Approximate values from a learned model for materials that may not exist (not first-principles results).

At the ML-r2SCAN meta-GGA level, Ca5Sb2As [Pbcn] shows a hole eff. mass of 1.58 m₀. At the ML-r2SCAN+rVV10 level, 2L-LuS2Cl2 (remark: this method failed a lab check) shows a W_sep of 0.217 J m⁻².